Estimated by a model fitted to DFT

Compound	Symmetry	Case	Method	Binding energy (positive if they attract) (between neutral defects) [eV]
monoclinic HfO2	P21/c	Nb on Hf's site next to Se on O's site	ML-predicted HSE06	0.41